Neural-network predictions for possibly hypothetical materials (not calculations)

Formula  Symmetry  Method  Stiffness coefficient c13 [GPa]
orthorhombic NbCuZnAl  #47  ML-r²SCAN  101
monoclinic In5Au4Sn  #8  ML-r²SCAN  58
hexagonal TbCa2Sn  #194  ML-r²SCAN  18
Zr6GaBi2  P-62m  ML-r²SCAN  72